Approximate values from a learned model (not calculations)

## Li7Gd2Ir3O7 (Amm2)
ML-DFT (r2SCAN) results
energetic preference for ferromagnetism over the lowest-lying alternative ordering: -2 meV per magnetic atom

## Mo3O2F4 (P4_2/mnm, #136)
ML-r2SCAN+U results
energetic preference for ferromagnetism over the lowest-lying alternative ordering: -87 meV per magnetic atom

## Rb3NaTb3GdO8 (R-3m, #166)
ML-hybrid DFT (HSE06) results
remark: 4f moments left out
energetic preference for ferromagnetism over the lowest-lying alternative ordering: 1 meV per magnetic atom

## Bi2CoOs3 (P6_3/mmc, #194)
ML-DFT (r2SCAN) results
energetic preference for ferromagnetism over the lowest-lying alternative ordering: -6 meV per magnetic atom